Estimated by a model fitted to DFT

When Hf on Ca moving with a neighbouring V_Ca in charge state 0 in fluorite CaF2 is calculated with ML-r2SCAN, the migration barrier is 2.93 eV.
When a complex of copper on the carbon site and a Co_i interstitial in 4H-SiC is calculated with estimated HSE06 (remark: shallow levels aren't counted), the 0/-1 charge-state transition energy above the VBM is 1.84 eV.
We ran ML-HSE06 on an extra Hf atom between lattice sites in the first coordination shell of the B-on-Zr substitution in HfZrO4 (space group Pc) (an ordered alloy) and found that its neutral binding energy is 5.74 eV.
When mobile interstitial Mn carrying total charge +4 in HfO2 (space group Pca21) (polar orthorhombic) is calculated with estimated r2SCAN, the migration barrier is 2.83 eV.